ML-DD-r2SCANH with spin-orbit coupling predicts that Ag8Ga7ScO16 in C2/m, no. 12 has an estimated energy band gap of 2.57 eV.